Within ML-r2SCAN+rVV10, Mg2CdZn2Te5 in I-4m2 (at 300 K) is found to have a lattice thermal conductivity without isotope scattering of 5.8 W/(m·K).
GeS5 in P1 was studied in ML-r2SCAN+rVV10, where its Tr(κL)/3 of the isotopically pure material at 300 K (BTE, r2SCAN functional) equals 1.71 W/(m·K).
Within ML-r2SCAN+rVV10, K8Sr4SiHg2P8 in C2/c (absolute temperature 300 K) is found to have a lattice thermal conductivity without isotope scattering of 0.75 W/(m·K).
Sr2YCu2CoO7 in P-1 (at 300 K) was studied in ML-r2SCAN+U, where its lattice thermal conductivity without isotope scattering equals 3.5 W/(m·K).
Within ML-r²SCAN, C16H22Br2N2 in P-1 (at 300 K) is found to have a lattice thermal conductivity without isotope scattering of 1.26 W/(m·K).
Within ML-r2SCAN+rVV10, Ba3Li2Mg5UGa2Se14 in R3c (absolute temperature 300 K) is found to have a lattice thermal conductivity without isotope scattering of 1.03 W/(m·K).
Within ML-r²SCAN, MgHgZn2S4 in I-42m (absolute temperature 300 K) is found to have a lattice thermal conductivity without isotope scattering of 3.8 W/(m·K).
Within ML-r²SCAN, MgThO3 in Pnma (temperature: 300) is found to have a Tr(κL)/3 of the isotopically pure material at 300 K (BTE, r2SCAN functional) of 4.2 W/(m·K).
Er2CrO6 in C2/c was studied in ML-r²SCAN, where its Tr(κL)/3 of the isotopically pure material at 300 K (BTE, r2SCAN functional) equals 2.11 W/(m·K).
Within ML-r²SCAN, AlGeCN in Pca21 (temperature: 300) is found to have a Tr(κL)/3 of the isotopically pure material at 300 K (BTE, r2SCAN functional) of 178 W/(m·K).
Within ML-r2SCAN+rVV10, MgCdZn2Te4 in I-42m is found to have a Tr(κL)/3 of the isotopically pure material at 300 K (BTE, r2SCAN functional) of 6.4 W/(m·K).
Within ML-r²SCAN, HgSr3O4 in Cm is found to have a Tr(κL)/3 of the isotopically pure material at 300 K (BTE, r2SCAN functional) of 4.6 W/(m·K).
Within ML-r²SCAN, ruthenium(IV) sulfide (RuS2) in Pa-3 is found to have a Tr(κL)/3 of the isotopically pure material at 300 K (BTE, r2SCAN functional) of 35 W/(m·K).
Cd2TeS in I-42d (at 300 K) was studied in ML-r2SCAN+rVV10, where its lattice thermal conductivity without isotope scattering equals 4.1 W/(m·K).
MgZnS2 in P-4m2 was studied in ML-r²SCAN, where its Tr(κL)/3 of the isotopically pure material at 300 K (BTE, r2SCAN functional) equals 19.0 W/(m·K).
Sm2Mn2O7 in Fd-3m (at 300 K) was studied in ML-r²SCAN, where its lattice thermal conductivity without isotope scattering equals 5.3 W/(m·K).